Surrogate-model predictions

Task: estimate the ML-predicted HSE06 result for F on C's site next to interstitial C in 4H-SiC.
Answer: binding energy of the 0 complex 4.67 eV

Task: estimate the ML-predicted HSE06 result for the Fe interstitial with Bi occupying one Si site as its nearest neighbour in Si-I.
Answer: complex binding energy, Bi_Si(+1) + Fe_i(0) → Bi_Si–Fe_i(+1) 0.03 eV

Q: What does ML-predicted HSE06 give for the Na interstitial and a single Cl atom replacing O side by side in wurtzite BeO (P63mc)?
A: The binding energy (positive if they attract) (between neutral defects) is 2.77 eV.

Task: estimate the ML-predicted HSE06 result for a complex of Be at a Ga site and Ti substituting for Ga in α-GaN.
Answer: binding energy of the complex formed via Be_Ga(-1) + Ti_Ga(+1) → Be_Ga–Ti_Ga(0) 0.58 eV

Q: What does ML-predicted HSE06 give for the nearest-neighbour configuration of substitutional Ti on the Al site and the Fe_i defect in rhombohedral LaAlO3 (R-3c)?
A: The energy lowering upon pairing, Ti_Al(+1) + Fe_i(+1) → Ti_Al–Fe_i(+2) is 0 eV.

Q: What does ML-predicted HSE06 give for Hf on Al's site next to Ni on Al's site in w-AlN?
A: The energy released by the reaction Hf_Al(0) + Ni_Al(-2) → Hf_Al–Ni_Al(-2) is 0.92 eV.

Task: estimate the ML-predicted HSE06 result for a complex of Si substituting for Ga and one N atom in an interstitial position at nearest-neighbour separation in InGaZnO4 (P2/m) (an ordered alloy).
Answer: association energy for Si_Ga(+1) + N_i(+1) → Si_Ga–N_i(+2) -0.22 eV

Q: What does ML-estimated HSE06 give for the first-neighbour pair formed by Ga at a site normally held by Zr and a vacancy on the Zr sublattice in monoclinic ZrO2 (P21/c)?
A: The complex binding energy for total charge 0 is 1.01 eV.

Q: What does ML-predicted HSE06 give for a single In atom replacing Cu adjacent to an interstitial Be atom in cuprite Cu2O?
A: The pair binding energy at total charge +2 is -0.29 eV.

Q: What does surrogate HSE06 give for As on the Ge sublattice adjacent to a single Cu atom replacing Ge in argutite (GeO2)?
A: The charge-neutral pair binding energy is 3.65 eV.

Task: estimate the surrogate HSE06 result for the B_W-B_W pair in 2H-WSe2 (P63/mmc).
Answer: binding energy for all-neutral constituents 0.64 eV

Task: estimate the ML-estimated HSE06 result for an As_Si substitution paired with Re on the Si site in α-quartz SiO2.
Answer: reaction energy gain for As_Si(0) + Re_Si(0) → As_Si–Re_Si(0) 1.86 eV

Q: What does ML-estimated HSE06 give for Be on Si's site next to Na on Si's site in HfSiO4 (I41/amd)?
A: The binding energy (positive if they attract) (Fermi level at the valence band's top) is 1.17 eV.

Q: What does ML-HSE06 give for the In-on-Hf substitution adjacent to La occupying one Hf site in monoclinic HfO2?
A: The binding energy for E_F pinned at the conduction band's bottom is -0.06 eV.

Q: What does ML-estimated HSE06 give for a complex of magnesium at a zirconium site and phosphorus in place of one zirconium atom in HfZrO4 (Pc) (an ordered alloy)?
A: The binding energy (positive if they attract) (Mg_Zr(-2) + P_Zr(+1) → Mg_Zr–P_Zr(-1)) is 0.7 eV.

Task: estimate the ML-HSE06 result for Re at a site normally held by In directly beside a single Be atom replacing In in zinc-blende InP.
Answer: binding energy (Fermi level at the valence band's top) 0.53 eV

Q: What does surrogate HSE give for a Sn-on-La substitution paired with vanadium at an interstitial site in hexagonal lanthanum sesquioxide?
A: The binding energy of the complex (positive means attraction) for (Sn_La-vanadium_i)^0 from Sn_La^1- + vanadium_i^1+ is 1.15 eV.

Q: What does ML-estimated HSE06 give for K at an interstitial site and substitutional Ge on the Mg site on neighbouring sites in MgO (Fm-3m)?
A: The Fermi-level-dependent binding energy at the valence band's top is -0.64 eV.

Task: estimate the ML-predicted HSE06 result for a nearest-neighbor pair of Sb in place of one Zn atom and substitutional Br on the O sublattice in wurtzite ZnO.
Answer: E_B (neutral) -0.56 eV

Q: What does estimated HSE06 give for the Re_Cd substitutional defect in the first coordination shell of a single Hf atom replacing Cd in sphalerite-type CdTe?
A: The neutral binding energy is 0.26 eV.

Q: What does ML-estimated HSE06 give for B on Ge's site next to Sb on Ge's site in diamond-cubic Ge (Fd-3m)?
A: The energy gain upon B_Ge(-1) + Sb_Ge(+1) → B_Ge–Sb_Ge(0) is 0.34 eV.

Q: What does estimated HSE06 give for a nearest-neighbor pair of a Cl atom at an interstitial site and a Ca atom occupying a Ga site in In0.5Ga0.5As, with In and Ga in alternate (001) planes (the real alloy is mostly random)?
A: The binding energy at E_F = the valence band's top is 0.69 eV.

Task: estimate the estimated HSE06 result for the As_Si-F_i pair in Si2N2O (Cmc21).
Answer: Fermi-level-dependent binding energy at the valence band's top -0.35 eV

Task: estimate the surrogate HSE06 result for the B_Zr substitutional defect immediately neighbouring the P-on-Si substitution in ZrSiO4 (I41/amd).
Answer: E_B (neutral) 5.74 eV